Machine-learning estimates for known or invented materials (not first-principles results)

1. Pt2HgGa [P4/mmm], Pt and Hg on each other's sites, charge: 0: ML-r2SCAN meta-GGA formation energy of a close antisite pair 0.97 eV
2. Ni7PtSn8 [P-1, #2], Ni_Pt + Pt_Ni antisite pair, charge: 0: ML-r2SCAN meta-GGA formation energy of a close antisite pair 0.18 eV
3. PbCdO3 [P63mc, #186], Pb_Cd + Cd_Pb antisite pair, charge: 0: ML-r2SCAN meta-GGA formation energy of a close antisite pair 0.67 eV
4. SeGa5 [P6/mmm, #191], Ga_Se + Se_Ga antisite pair, charge: 0: ML-r2SCAN meta-GGA formation energy of a close antisite pair 0.88 eV
5. magnesium chromate(VI) [P-1, #2], Mg_Cr + Cr_Mg antisite pair, charge: 0: ML-r2SCAN meta-GGA formation energy of a close antisite pair 4.54 eV
6. Sr3Hf2O7 [Fmm2, #42], Sr_Hf + Hf_Sr antisite pair, charge: 0: ML-r2SCAN meta-GGA formation energy of a close antisite pair 3.39 eV
7. CaCu2 [P63/mmc, #194], Cu_Ca + Ca_Cu antisite pair, charge: 0: ML-r2SCAN meta-GGA formation energy of a close antisite pair 1.89 eV
8. diantimony tritelluride [C2/m, #12], Sb_Te + Te_Sb antisite pair, charge: 0: ML-r2SCAN+rVV10 formation energy of a close antisite pair 0.84 eV
9. BaBi2PdO5 [P4/mbm, #127], Ba_Bi + Bi_Ba antisite pair, charge: 0: ML-r2SCAN meta-GGA formation energy of a close antisite pair 1.31 eV
10. ordered W0.5Mo0.5Se2 [P-6m2, #187], Mo_W + W_Mo antisite pair, charge: 0: ML-r2SCAN+rVV10 formation energy of a close antisite pair -0.04 eV
11. Ba2Ir3Ge9 [Cmcm, #63], Ge_Ir + Ir_Ge antisite pair, charge: 0: ML-r2SCAN meta-GGA formation energy of a close antisite pair 1.85 eV
12. SrRh2 [P63/mmc, #194], Rh_Sr + Sr_Rh antisite pair, charge: 0: ML-r2SCAN meta-GGA formation energy of a close antisite pair 3.35 eV
13. Cu2Ti3O8 [C2/m], Ti and Cu on each other's sites, charge: 0: ML-r2SCAN meta-GGA formation energy of a close antisite pair 0.98 eV
14. LaRuSi [P4/nmm, #129], Ru_Si + Si_Ru antisite pair, charge: 0: ML-r2SCAN meta-GGA formation energy of a close antisite pair 3.65 eV
15. GaGe3N5 [Pna21, #33], Ga_Ge + Ge_Ga antisite pair, charge: 0: ML-r2SCAN meta-GGA formation energy of a close antisite pair 0.30 eV
16. LaOF [P21/c], F and O on each other's sites, charge: 0: ML-r2SCAN meta-GGA formation energy of a close antisite pair 0.46 eV